Properties predicted by machine learning for materials that may not exist.

With ML-r²SCAN with HSE06 band edges, we obtain for O on S's site in BaCu2GeS4 (P3121) (remark: further charges may be stable) a transition level above valence band (0/-1) of 2.27 eV.
Calculations on P on O's site in LiAlW2O8 (P21/c) with ML-DD-RSH-CAM (remark: further charges may be stable) yield a transition level above valence band (0/-1) of 4.57 eV.
Calculations on Ni_Zr in MgZrN₂ (R3̄m) with ML-r²SCAN with HSE06 band edges (remark: further charges may be stable) yield a transition level above valence band (0/-1) of 0.76 eV.
With ML-r²SCAN with HSE06 band edges, we obtain for Cl_O in ZrO₂ (P2₁/c) (remark: further charges may be stable) a transition level above valence band (0/-1) of 5.03 eV.